Estimates for ideal, clean interfaces

Compound; Theory; Remark; Ideal work of separation [J/m2]
Pnma TcP3(100) covered by Fm-3m HfB12(111); ML-estimated r2SCAN+rVV10; this method failed a lab check: work of separation; 3.03
P-31c Ti3O(0001) on Fd-3m MgCu2(111); ML-estimated r2SCAN+rVV10; -; 4.27
I-42d CuAlTe2(001) covered by P63/mmc NbSe2(0001); ML-estimated r2SCAN+rVV10; this method failed a lab check: work of separation; 0.21
Cmcm SnSe(010) covered by I-42m Cu2CdSiTe4(001); ML-estimated r2SCAN+rVV10; -; 0.48
R-3m Sr2NI(10-14) covered by P6/mmm MgB2(10-11); ML-estimated r2SCAN+rVV10; this method failed a lab check: work of separation; 0.85
Pn-3m Ag2O(100) covered by Pnma GeSe(100); ML-estimated r2SCAN+rVV10; -; 1.44
P63/mmc YSF(0001) covered by P63/mmc Ru(0001); ML-estimated r2SCAN+rVV10; this method failed a lab check: work of separation; 0.72
Pm-3m ScPt(110) covered by P4/mcc TaTe4(110); ML-estimated r2SCAN+rVV10; -; 1.4